Estimates, from a fitted model

For each compound: ML-estimated band gap [electron volts]; ML-estimated bulk modulus B [gigapascals]
EuGa2Te3.96Se0.04 | 1.19, 27.2
CsGdMgS3 | 3.92, 33.6
Rb1.6K0.4TiCl6 | 2.40, 14.6
ZrS1.85Te0.15 | 1.17, 38.2
CaMgBiF | 1.07, 49.2
H14N12O | 4.72, 12.6
FNaO4SZn | 6.59, 60
BBa0.36BrO7Pb5.64 | 2.88, 37.9